Properties predicted by machine learning (not calculations).

When the AlClO5 (101) surface (C2/c, no. 15) is calculated with ML-r²SCAN+rVV10, the surface formation energy is 0.3 J/m^2.
When the IrPtZnZr (116) surface (I-4m2, no. 119) is calculated with ML-DFT (r2SCAN), the surface formation energy is 2.0 J/m^2.
When the Gd4O4Se3V (001) surface (P2/m, no. 10) is calculated with ML-DFT (r2SCAN), the surface formation energy is 0.9 J/m^2.
We ran ML-DFT (r2SCAN) on the cubic Laves phase Ni2Zr (210) surface and found that its surface formation energy is 2.2 J/m^2.
We ran ML-DFT (r2SCAN) on the Cu6Pd6Y (001) surface (Immm, no. 71) and found that its surface formation energy is 1.6 J/m^2.
When the Cd4MgSe5 (10-11) surface (P3m1, no. 156) is calculated with ML-r²SCAN+rVV10, the surface formation energy is 0.5 J/m^2.
We ran ML-r²SCAN+U on the F6In2NaV (10-14) surface (R-3m, no. 166) and found that its surface formation energy is 0.3 J/m^2.
We ran ML-r²SCAN+U+rVV10 on the Al3FeLa4O12 (10-10) surface (R-3c, no. 167) and found that its surface formation energy is 1.8 J/m^2.
When the S4Y2Zn (100) surface (Fd-3m, no. 227) is calculated with ML-r²SCAN+rVV10, the surface formation energy is 0.7 J/m^2.
When the F4N4Te3Zr (100) surface (Pmmn, no. 59) is calculated with ML-DFT (r2SCAN), the surface formation energy is 0.3 J/m^2.
We ran ML-DFT (r2SCAN) on the (010) surface of Ca2AlTaO6 (P21/c) and found that its surface formation energy is 1.6 J/m^2.
We ran ML-DFT (r2SCAN) on the CLaSi2V2 (110) surface (P4/mmm, no. 123) and found that its surface formation energy is 1.7 J/m^2.